Within ML-r²SCAN+rVV10, the (10-12) LiMg2ScS4 surface in #156 is found to have a surface energy of 0.75 J m⁻².

GaN(000-1) covered by NiAs was studied in ML-r2SCAN, where its γ_int equals 1.55 J m⁻².

amorphous SiO2/HfO2 with a dipole layer of Tm oxide (10.9×10¹⁴ cations/cm²) was studied in ML-r2SCAN (remark: a learned potential made the glass; this method failed a lab check; the HfO2 is largely crystalline), where its ΔVt equals -0.244 V.

Within ML-HSE06, a Li-on-Cd substitution (LiCd) in CdIn2GeAs4 in #121 (remark: further charges may be stable) is found to have a charge-state transition level (-/0) referenced to the VBM of 0.01 eV.

amorphous Si19.7La15.7Al4.8O39.5N20.4 was studied in ML-r²SCAN+rVV10 (remark: a learned potential made the glass), where its Young modulus equals 101 GPa.

Within ML-HSE06+SOC, the AlxGa1−xAs (x = 0.25)/AlP heterojunction, (001) orientation, at the in-plane lattice constant of GaAs (remark: this method failed a lab check) is found to have a band offset VBM(Al0.25Ga0.75As) − VBM(AlP) of 0.79 eV.

LiInGa9Ag3P6Se8 in P1 was studied in ML-r2SCAN, where its static dielectric constant ε_0 equals 11.2.

Cs2Sc(FPO3)2Cl in #164 was studied in ML-r2SCAN (remark: without LO-TO splitting), where its highest Γ-point phonon frequency equals 1185 1/cm.

C24H16CuF6O4 in #2 was studied in ML-r²SCAN+U and HSE06, where its static dielectric constant ε_0 equals 3.62.

Within ML-r²SCAN+rVV10, the bcc Mo(110)/cubic RbF(100) interface (remark: this method failed a lab check) is found to have an ideal work of separation of 0.45 J m⁻².

TlOCl in #129 was studied in ML-HSE06, where its electronic dielectric constant equals 4.63.

Within ML-r2SCAN, the (20-21) S2Os3C surface in #194 is found to have a surface energy of 1.48 J m⁻².